Machine-learning estimates for known or invented materials.

At the ML-HSE06 level, Sr2Bi2S6 [P2_1/c, monoclinic] shows a predicted Eg of 1.5 eV. According to ML-HSE06, Sr2Cd2GeCO8 [I2_13, cubic] has a predicted Eg of 3.8 eV. At the ML-HSE06 level, K2NaYbF6 [R-3, rhombohedral] shows a predicted Eg of 6.3 eV. According to ML-HSE06, SrCaMo2O8 [R-3, rhombohedral] has a predicted Eg of 5.7 eV. According to ML-HSE06, CsScMgTe3 [Cmcm, orthorhombic] has a predicted Eg of 1.9 eV. At the ML-HSE06 level, MgZnSnGeN4 [P2_12_12, orthorhombic] shows a predicted Eg of 2.4 eV. According to ML-HSE06, Sr2InBiP [P21/m] has a predicted Eg of 0.0 eV. According to ML-HSE06, SrNiIn2 [Cmcm, orthorhombic] has a predicted Eg of 0.0 eV. At the ML-HSE06 level, NiAg(PH3)4(C2O4)2·4H2O [I222, orthorhombic] shows a predicted Eg of 3.8 eV. At the ML-HSE06 level, SiAs4Se8 [P-1, triclinic] shows a predicted Eg of 1.7 eV. At the ML-HSE06 level, TeOF2 [C2, monoclinic] shows a predicted Eg of 5.4 eV. According to ML-HSE06, CaMnTe2 [P-3m1, trigonal] has a predicted Eg of 1.8 eV.